1. tetragonal LaRhPdP2 (No. 129): ML-DFT-r2SCAN intraband plasma frequency 3.6 eV
2. Ta3RhPt2 (P4/mmm): ML-DFT-r2SCAN intraband plasma frequency 6.2 eV